Surrogate-model predictions for known or invented materials (not simulated directly)

1. AgY₂Si₃ (P6/mmm): ML-r2SCAN volume-normalized absorption cross section of a small nanosphere in water (400–700 nm) 14.4 μm²/μm³
2. TaB₂ (I4/mmm): ML-r2SCAN volume-normalized absorption cross section of a small nanosphere in water (400–700 nm) 16.9 μm²/μm³
3. Co₁₀Ga₄MnO (C2/m): ML-r2SCAN volume-normalized absorption cross section of a small nanosphere in water (400–700 nm) 16.3 μm²/μm³
4. Pt₂IrZr₃Y₃La₃ (P6̄2m): ML-r2SCAN volume-normalized absorption cross section of a small nanosphere in water (400–700 nm) 17.5 μm²/μm³
5. GeIr₂O₆ (C2/m): ML-r2SCAN+rVV10 volume-normalized absorption cross section of a small nanosphere in water (400–700 nm) 8.81 μm²/μm³
6. Bi₃SnRh₄Sr₂ (P4̄m2): ML-r2SCAN+rVV10 volume-normalized absorption cross section of a small nanosphere in water (400–700 nm) 27.0 μm²/μm³
7. Ag₂Mg₇Y₃ (R3̄m): ML-r2SCAN volume-normalized absorption cross section of a small nanosphere in water (400–700 nm) 24.5 μm²/μm³
8. TiFePtGe (F-43m): ML-r2SCAN volume-normalized absorption cross section of a small nanosphere in water (400–700 nm) 8.14 μm²/μm³
9. Hf4Mg2MnFe5Ni6 (P4/mmm): ML-r2SCAN volume-normalized absorption cross section of a small nanosphere in water (400–700 nm) 14.1 μm²/μm³
10. ordered Ba₀.₇₅Ca₀.₂₅Sc₂ (P3m1): ML-r2SCAN volume-normalized absorption cross section of a small nanosphere in water (400–700 nm) 24.7 μm²/μm³
11. Ga₃Cd₂Y (Cmcm): ML-r2SCAN volume-normalized absorption cross section of a small nanosphere in water (400–700 nm) 10.0 μm²/μm³
12. CuNi₈ (I4/mmm): ML-r2SCAN volume-normalized absorption cross section of a small nanosphere in water (400–700 nm) 14.9 μm²/μm³
13. In₄Ag₃Cu₂ (C2/m): ML-r2SCAN volume-normalized absorption cross section of a small nanosphere in water (400–700 nm) 11.3 μm²/μm³
14. Hf6IrAg5 (Cmmm): ML-r2SCAN volume-normalized absorption cross section of a small nanosphere in water (400–700 nm) 21.9 μm²/μm³
15. IrFeGa₂Ca₄Sr₈ (I4mm): ML-r2SCAN volume-normalized absorption cross section of a small nanosphere in water (400–700 nm) 43.0 μm²/μm³
16. La₄GaGePd₁₂ (C222₁): ML-r2SCAN volume-normalized absorption cross section of a small nanosphere in water (400–700 nm) 14.9 μm²/μm³